Estimated by a model fitted to DFT

Calculations on NbRu (110) with a Ni3Se2 (01-12) overlayer with ML-estimated r2SCAN+rVV10 yield a work of separation of 2.82 J m-2.
With ML-estimated r2SCAN+rVV10, we obtain for RbYS2 (0001) with a NbGa3 (101) overlayer (remark: this method failed a lab check: work of separation) a work of separation of 0.32 J m-2.
With ML-estimated r2SCAN+rVV10, we obtain for Pd2Ge (10-10) with an YbHg (110) overlayer a work of separation of 2.73 J m-2.
Calculations on Fm-3m Au(110) on Fm-3m MgO(100) with ML-estimated r2SCAN+rVV10 (remark: this method failed a lab check: work of separation) yield a work of separation of 0.81 J m-2.
With ML-estimated r2SCAN+rVV10, we obtain for Ag3Sn (001) with an YMg (100) overlayer a work of separation of 2.43 J m-2.
With ML-estimated r2SCAN+rVV10, we obtain for Cmcm YSi(111) on F-43m InP(110) (remark: this method failed a lab check: work of separation) a work of separation of 1.32 J m-2.
With ML-estimated r2SCAN+rVV10, we obtain for Hf2Si (001) with a NiB (010) overlayer a work of separation of 4.63 J m-2.
With ML-estimated r2SCAN+rVV10, we obtain for F-43m InP(111)B on R-3m RbDyS2(0001) a work of separation of 0.48 J m-2.
Calculations on hexagonal GaN (10-10) with a rhombohedral Al2O3 (11-23) overlayer with ML-estimated r2SCAN+rVV10 yield a work of separation of 1.86 J m-2.
Calculations on CaCN2 (01-12) with a hexagonal C (0001) overlayer with ML-estimated r2SCAN+rVV10 (remark: this method failed a lab check: work of separation) yield a work of separation of 0.29 J m-2.
Calculations on Sc (0001) deposited on Si-terminated CoSi (111) with ML-estimated r2SCAN+rVV10 (remark: this method has passed no lab check, and failed one on pairs that react) yield a work of separation of 4.03 J m-2.
With ML-estimated r2SCAN+rVV10, we obtain for WSe2 (0001) with a Hf5Ge3 (10-10) overlayer (remark: this method failed a lab check: work of separation) a work of separation of 1.37 J m-2.